{"compound": "amorphous Si78B15Al7 oxynitride with 37% N", "method": "ML-r2SCAN", "remark": "a learned potential made the glass", "low-frequency dielectric constant": 5.39}
{"compound": "hexagonal Au2Ag3Ba", "space_group": "P6/mmm", "method": "ML-r2SCAN", "estimated band-gap energy [eV]": 0.00}